Surrogate-model predictions (not simulated directly)

Formula	Symmetry	System	Functional	Remark	Transition level above valence band (0/-1) [eV]
Na2O6TeZr	R3	Vac_{Te} defect	ML-hybrid DFT (HSE06)	further charges may be stable	2.46
AgO4PbV	Pnma	Va_{Ag} defect	ML-r²SCAN with HSE06 band edges	further charges may be stable	0.65
Cu2HgSSe3Si	Cm	Sc_{Si} defect	ML-r²SCAN with HSE06 band edges	further charges may be stable	0.05
Ga2Se2Te	I41md	Nb_{Se} defect	ML-hybrid DFT (HSE06)	further charges may be stable	1.49
Ga2N4SiZn	I-42m	C_{N} defect	ML-DD-RSH-CAM	further charges may be stable	2.04
ZnSe (zinc monoselenide)	P63mc	Se_{Zn} defect	ML-r²SCAN with HSE06 band edges	further charges may be stable	1.87
InAlSb2	P-4m2	Ge on Sb's site	ML-r²SCAN+rVV10 with HSE06 band edges	further charges may be stable	0.02
BaTiN2	P4/nmm	interstitial N	ML-r²SCAN with HSE06 band edges	further charges may be stable	1.27
CuSCN	P63mc	P on S's site	ML-r²SCAN with HSE06 band edges	further charges may be stable	1.17
BaCuNdTe3	Cmcm	Te_{Cu} defect	ML-r²SCAN with HSE06 band edges	further charges may be stable; 4f levels left out	0.76
BaO6PdSc2	P63/mcm	Vac_{Pd} defect	ML-hybrid DFT (HSE06)	further charges may be stable	1.33
Ag2BeGeTe4	I-4	Ge_{Te} defect	ML-hybrid DFT (HSE06)	further charges may be stable	0.52
S2SeZn3	Cc	N_{Se} defect	ML-hybrid DFT (HSE06)	further charges may be stable	0.11
BKSe2	I-42d	Se_{B} defect	ML-hybrid DFT (HSE06)	further charges may be stable	1.15
BiPS6SiSn	R3	Vac_{Bi} defect	ML-r²SCAN+rVV10 with HSE06 band edges	further charges may be stable	0.44
ZnSiAs2	I-42d	Ni on Zn's site	ML-hybrid DFT (HSE06)	further charges may be stable	0.85
FeLu5S9	P-1	Fe_{Lu} defect	ML-hybrid DFT (HSE06)	further charges may be stable	0.90
CdGa4SSb4	R3m	Sb_{S} defect	ML-r²SCAN with HSE06 band edges	further charges may be stable	0.01
GaS	P-6m2	N on S's site	ML-hybrid DFT (HSE06)	further charges may be stable	0.54
Mg3ZnO4	Cm	Cl on O's site	ML-r²SCAN with HSE06 band edges	further charges may be stable	4.47
SiO2 (silicon(IV) oxide)	P3221	Ga_{Si} defect	ML-hybrid DFT (HSE06)	further charges may be stable	1.55
ordered CdTe0.2S0.8	I-4m2	P_{Te} defect	ML-hybrid DFT (HSE06)	further charges may be stable	0.40
BiCa2F	P21/c	Hf_{Bi} defect	ML-hybrid DFT (HSE06)	further charges may be stable	0.88
AgHg2AlTe4	I-42m	Ag on Hg's site	ML-r²SCAN+rVV10 with HSE06 band edges	further charges may be stable	0.01